These calculated values have been blurred a little, so none is exact.

The predicted VBM of the film relative to the substrate for orthorhombic PtGeSe (010)/tetragonal LaCuOS (001), using approximate r2SCAN+rVV10 with HSE06 band edges, is 0.88 eV.
Method: approximate r2SCAN+rVV10 with HSE06 band edges; property: VBM of the film relative to the substrate; structure: orthorhombic P (010)/hexagonal MoSe2 (0001); value: about 1.27 eV.
Based on approximate r2SCAN+rVV10 with HSE06 band edges, the VBM of the film relative to the substrate for rhombohedral Al2O3 (0001)/cubic PbS (111) is estimated at -4.1 eV.
In the case of P63/m Ca5P3O12F(11-20) on Pmn21 Ag3PSe4(010), the VBM of the film relative to the substrate from approximate r2SCAN+rVV10 with HSE06 band edges is about -1.87 eV.
Evaluating the VBM of the film relative to the substrate for tetragonal BaSrTi2O6 (100) [perovskite (110)]/rhombohedral RbLaO2 (10-14) with approximate r2SCAN+rVV10 with HSE06 band edges gives about -1.12 eV.
With approximate r2SCAN+rVV10 with HSE06 band edges, the VBM of the film relative to the substrate for I-42d CdSnAs2(100) on I-42d AgGaSe2(101) is -0.14 eV.
